ML estimates for possibly hypothetical materials

1. triclinic Ba3YGe2O8 (P-1, no. 2): ML-r²SCAN+U mean electron mass 1.07 m_e
2. triclinic C10H28F4P4Si (P-1, no. 2): ML-r²SCAN+rVV10 mean electron mass 2.13 m_e
3. orthorhombic Rb2BaH3F (Immm, no. 71): ML-DFT-r2SCAN mean electron mass 0.74 m_e
4. AlUCl6 (C2/m): ML-r²SCAN+rVV10 mean electron mass 3.6 m_e